Within ML-r2SCAN+rVV10, the (010) face of CsTaB2S6 (Pmn21) is found to have a γ_surf of 0.21 J m-2. Li5AgBe3Sb4 (P-42m) was studied in ML-r2SCAN+rVV10, where its heat of formation equals -0.37 eV/atom. Within ML-RPBE, the (001) surface of MgV10B7 (C2/m) is found to have a H adsorption energy (RPBE) of -0.92 eV. Within ML-DFT (r2SCAN), the (01-15) surface of Fe6AlGe (R-3m) is found to have a γ_surf of 2.04 J m-2. the In2O3(110) (bixbyite structure)/W(110) interface was studied in ML-r2SCAN+rVV10 (remark: this method failed a lab check), where its separation work equals 2.63 J m-2. P6/mmm YCo5(0001) on F-43m ErNiSb(110) was studied in ML-r2SCAN+rVV10 with HSE06 band edges (remark: this method failed a lab check; 4f levels left out), where its barrier height Φ_Bn equals 0.22 eV. Within ML-RPBE, the (10-14) face of Zr9C8Sb2 (R-3m) is found to have a H adsorption energy (RPBE) of -0.49 eV. Within ML-DFT (r2SCAN), MgSb2S4 (C2/m) is found to have an ion-clamped dielectric constant (r²SCAN) of 7.14. LaRh2P2 (I4/mmm) was studied in ML-r2SCAN, quasi-harmonic to first order, where its mean linear thermal expansion coefficient at 300 K from r2SCAN equals 11.2 ppm/°C. Within ML-DFT (r2SCAN), amorphous Se50La50 oxide (remark: a learned potential made the glass) is found to have a form. energy of -2.50 eV/atom. BiMn3O2(SO3)2I (Pmmn) was studied in ML-r2SCAN+rVV10, where its K_0 equals 69 GPa. Within ML-DFT (r2SCAN), NiAl3SiN5 (P21) is found to have a heat of formation of -1.21 eV/atom. The (111) face of Zr2Rh5Sb (Pbam) was studied in ML-DFT (r2SCAN), where its γ_surf equals 1.98 J m-2. Within ML-DFT (r2SCAN), Ho14InPt6Rh7 (Fm-3m) is found to have a plasma frequency of 3.79 eV. Within ML-r2SCAN+rVV10, Pb5SnCl12 (I41/amd) is found to have an electron band mass of 0.87 m₀. Within ML-r2SCAN+D3, amorphous Ge10Si6Te84 (remark: a learned potential made the glass) is found to have a form. energy of 0.08 eV/atom. The (131) surface of MnAu4Zn (Cmmm) was studied in ML-DFT (r2SCAN), where its γ_surf equals 1.02 J m-2. Within ML-r2SCAN+rVV10, a neutral vacant selenium site (Va_Se) in Al3BiAuSe2 (R-3m) (Se-rich) is found to have an E_form of 3.44 eV. Within ML-r2SCAN with hybrid band edges, the 3C-SiC–amorphous Si0.8Al0.2O1.9 interface (remark: a learned potential made the glass; this method failed a lab check) is found to have a conduction band offset ΔE_c (positive if lower in 3C-SiC) of 3.54 eV. Within ML-r2SCAN+rVV10 with HSE06 band edges, a cubic ThN(100)/rhombohedral KLaS2(10-14) stack (remark: this method failed a lab check) is found to have a barrier height Φ_Bn of 0.25 eV. Th5CdAs4 (R-3m) was studied in ML-r2SCAN+rVV10, where its modulus of rigidity equals 38.1 GPa. Within ML-r2SCAN+rVV10, Pt(001) on Ta2B(101) (CuAl2 structure) (remark: this method failed a lab check) is found to have a separation work of 5.68 J m-2. Hf2ZrUBe2Te4C2 (P4mm) was studied in ML-r2SCAN+rVV10, where its K_0 equals 60 GPa. Within ML-HSE06 with spin–orbit coupling, the interface of Si0.5625Ge0.4375 with Si0.5Ge0.5, (001) orientation, at the in-plane lattice constant of Si0.75Ge0.25 (remark: this method failed a lab check) is found to have a conduction band offset ΔE_c (positive if lower in Si0.5625Ge0.4375) of 0.03 eV.